Machine-learning estimates, not calculations

{"compound": "C15 YPt2(110) on monoclinic Zn2V2O7(021)", "method": "estimated r2SCAN+rVV10", "remark": "this method failed a lab check: work of separation", "work per unit area to separate the interface into two free surfaces [J m-2]": 2.1}
{"compound": "trigonal Ni2In3(10-10) on cubic HfRu(111)", "method": "estimated r2SCAN+rVV10", "work per unit area to separate the interface into two free surfaces [J m-2]": 3.8}
{"compound": "Ce(001)/Sr-terminated SrZrO3(010) (orthorhombic perovskite type) stack", "method": "estimated r2SCAN+rVV10", "remark": "this method failed a lab check: a work of adhesion's change between two substrates", "reversible work per unit area to separate the interface into two free surfaces [J m-2]": 1.2}
{"compound": "CsCl-type TbZn(100) on cubic Ca(111)", "method": "estimated r2SCAN+rVV10", "work per unit area to separate the interface into two free surfaces [J m-2]": 1.5}
{"compound": "cubic Xe(111) on orthorhombic GeS(100)", "method": "estimated r2SCAN+rVV10", "work per unit area to separate the interface into two free surfaces [J m-2]": 0.2}
{"compound": "Pt(001) on ZrSi(111) (FeB structure)", "method": "estimated r2SCAN+rVV10", "remark": "this method has passed no lab check, and failed one on pairs that react", "reversible work per unit area to separate the interface into two free surfaces [J m-2]": 5.1}
{"compound": "P-3m1 ZrTe2(0001) on Pnnm Pd2B(110)", "method": "estimated r2SCAN+rVV10", "work per unit area to separate the interface into two free surfaces [J m-2]": 1.1}
{"compound": "hexagonal WS2(0001) on rhombohedral CrBr3(0001)", "method": "estimated r2SCAN+rVV10", "work per unit area to separate the interface into two free surfaces [J m-2]": 0.2}
{"compound": "hexagonal NbAu2(11-20) on trigonal MgBr2(0001)", "method": "estimated r2SCAN+rVV10", "remark": "this method failed a lab check: work of separation", "work per unit area to separate the interface into two free surfaces [J m-2]": 0.4}
{"compound": "orthorhombic Ti9Se2(100) on fcc Au(110)", "method": "estimated r2SCAN+rVV10", "work per unit area to separate the interface into two free surfaces [J m-2]": 4}
{"compound": "monoclinic MoO2(010) on rhombohedral B13C2(0001)", "method": "estimated r2SCAN+rVV10", "work per unit area to separate the interface into two free surfaces [J m-2]": 4.1}
{"compound": "fluorite-type HgF2(100) on orthorhombic SrBi2Ta2O9(100)", "method": "estimated r2SCAN+rVV10", "work per unit area to separate the interface into two free surfaces [J m-2]": 2.2}